According to ML-r²SCAN, La2Ga5Al3 (C2/c) has an E_f of -0.50 eV per atom.

According to ML-r2SCAN+rVV10 with HSE06 band edges, Si(110) grown on YNiBi(100) has a valence band offset ΔE_v (positive if lower in YNiBi) of -0.48 eV.